Approximate values from a learned model for materials that may not exist:

We ran ML-RPBE on the orthorhombic Fe₆Ga₆Nd (1 2 1) surface in Immm and found that its adsorption energy of N by RPBE is -0.6 eV.
We ran ML-HSE06, on the structure from r2SCAN+U on triclinic FeSbAs$_2$O$_8$ in P$\bar{1}$, no. 2 and found that its electronic permittivity is 3.8.
When amorphous Ga$_{23}$Ge$_{23}$Se$_{41}$Si$_{13}$ is calculated with ML-r2SCAN+rVV10 (remark: a learned potential made the glass), the formation energy is -0.3 eV/atom.
We ran ML-r2SCAN+rVV10 with HSE06 band edges on Co(0001)/1L arsenene (remark: this method failed a lab check) and found that its electron barrier is 0.7 eV.
When Al on Zn's site in Ba3SrZn2W2O12 in R3m (in the growth that favours it most) is calculated with ML-r2SCAN with HSE06 band edges (remark: further charges may be stable), the formation energy with Fermi level in mid gap is -1.0 eV.
We ran ML-r2SCAN+U on monoclinic BeMn$_3$F$_8$ in C2/m, no. 12 and found that its formation energy is -3.1 eV/atom.
When Si on Be's site in BeSiP2 in I-42d is calculated with ML-r2SCAN with HSE06 band edges (remark: further charges may be stable), the transition level above valence band (+1/0) is 1.8 eV.
We ran ML-r2SCAN on Mn5AlFeCo5Ru in P4mm and found that its estimated band gap is 0.0 eV.
When Sr3Ca2Si12Ge8O45 in P-1 is calculated with ML-DD-RSH-CAM, the estimated band gap is 8.3 eV.
We ran ML-PBEsol on Hf4PdCd in P4/mmm and found that its bulk modulus is 125 GPa.
When hexagonal Y$_3$NiMg$_5$ in P$\bar{6}$2m, no. 189 is calculated with ML-r2SCAN, the plasma frequency is 3.3 eV.
We ran ML-r2SCAN+rVV10 on cubic NaCl(100) on top of tetragonal CuInTe$_2$(110) (remark: this method failed a lab check) and found that its work of separation is 0.2 J/m².